Approximate values: calculated results with some random noise added.

Property: segregation energy from the bulk; system: Se for Si in the film (site 6, with 7 Ti and 2 Si as neighbours) at a contact of amorphous Ti0.50Si0.50 on Si, wide sample 3; approximate r²SCAN (VASP, relaxed, k points: 3) value: -1.14 eV.
The table lists the approximate HSE06 + spin-orbit coupling segregation energy from the bulk for a-Ti0.33Si0.67/Si (contact sample 1, dopant: P_Si, plane 4, site 1, NN: 4 Si) as about -0.83 eV.
Checked the approximate r²SCAN (VASP, relaxed) segregation energy from the bulk for the As-doped a-Ti0.50(Si,Ge)0.50/Si0.5Ge0.5 junction (dopant in place of Ge at film site 3, adjacent to 1 Ti and 3 Ge, sample 11) and got -1.27 eV.
The approximate r²SCAN (VASP, relaxed) number for the segregation energy from the bulk of sample 5 of the a-Ti0.50(Si,Ge)0.50/Si0.5Ge0.5 contact stack with C in place of Ge in the film (site 5, coordination shell of 4 Ti, 1 Ge and 1 Si) is about -0.85 eV.
Here the segregation energy from the bulk for B for Si in plane 1 (site 1, with 1 Ti, 1 Ge and 3 Si as neighbours) at a contact of amorphous Ti0.50(Si,Ge)0.50 on Si0.5Ge0.5, sample 18 is given by approximate r²SCAN (VASP, relaxed) as about -0.9 eV.
Estimated segregation energy from the bulk for As for Si in plane 5 (site 1, with 4 Si as neighbours) at a contact of amorphous Ti0.50Si0.50 on Si, sample 3 (approximate HSE06 + spin-orbit coupling): about 0.1 eV.
For the segregation energy from the bulk of the P-doped a-Ni0.50Si0.50/Si contact (sample 3, dopant on Si site 10 in the film, coordination 7 Ni + 2 Si), approximate r²SCAN (VASP, relaxed) yields -0.18 eV.
